## tetragonal ordered Mo0.5W0.5Rh (P4/mmm, tetragonal)
ML-DFT-r2SCAN results
elastic stiffness constant C66: 188.1 GPa

## KAgF4 (C2/c)
ML-r2SCAN shifted to the HSE06 gap results
maximum theoretical PV efficiency for a 0.5-micrometer-thick absorber (direct absorption only): 0.5 %

## orthorhombic BN2F5 (Imm2, orthorhombic)
ML-r2SCAN+rVV10 results
predicted hydrostatic deformation potential of the gap (dE_g/dlnV): -0.14 eV

## orthorhombic GeF2 (P212121, orthorhombic)
ML-r2SCAN+rVV10 and r2SCAN results
maximum longitudinal g coefficient: 114 mV m/N

## KNa2CrH6 (Pnnm)
ML-DFT-r2SCAN results
me* (DOS): 1.69 m_e

## orthorhombic CaMg10Ga2 (Fmmm, orthorhombic)
ML-DFT-r2SCAN results
rms band velocity at the Fermi level: 7.54 ×10⁵ m/s

## monoclinic Ca6TeS5 (C2/m, monoclinic)
ML-r2SCAN+rVV10 shifted to the HSE06 gap results
Abbe no.: 15.9

## ScRhO3 (P21/c), at 300 K
ML-DFT-r2SCAN results
percentage of lattice thermal conductivity from wave-like tunnelling: 9.6